Surrogate-model predictions for real and hypothetical materials

Q: What does ML-r2SCAN+rVV10 with HSE06 band edges give for the BaF₂ (111)/Cu₃Au (111) interface?
A: The n-SBH is 3.7 eV.

Q: What does ML-r2SCAN+rVV10 with HSE06 band edges give for the polar orthorhombic hafnia-structured ZrO₂ (110)/Ti (0001) interface?
A: The n-SBH is 1.1 eV.

Task: estimate the ML-r2SCAN+rVV10 with HSE06 band edges result for the PbF₂ (111)/Ce (001) interface.
Answer: n-SBH 1.6 eV

Task: estimate the ML-r2SCAN+rVV10 with HSE06 band edges result for Cu(111) on SiO2(001) (α-cristobalite structure).
Answer: n-SBH 3.4 eV

Q: What does ML-r2SCAN+rVV10 with HSE06 band edges give for the α-silicon nitride-structured Si₃N₄ (0001)/Re (0001) interface?
A: The n-SBH is 3.9 eV.

Q: What does ML-r2SCAN+rVV10 with HSE06 band edges give for the Y₂Si₂O₇ (110)/Pt (111) interface?
A: The n-SBH is 3.3 eV.

Q: What does ML-r2SCAN+rVV10 with HSE06 band edges give for the LaAlO₃ (11−20)/Al₃Sc (111) interface?
A: The n-SBH is 1.1 eV.

Q: What does ML-r2SCAN+rVV10 with HSE06 band edges give for the LiGaO₂ (010)/Au (111) interface?
A: The n-SBH is 2.3 eV.